Estimates from a network trained on simulations for possibly hypothetical materials.

We ran ML-r²SCAN on a neutral Sc vacancy in Mg2ScPaN4 (P2/m) (Sc-rich) and found that its formation enthalpy is 9.56 eV. We ran ML-r²SCAN on the neutral yttrium vacancy in Y₃MgAlS₇ (#173) (Y-rich) and found that its formation enthalpy is 9.06 eV.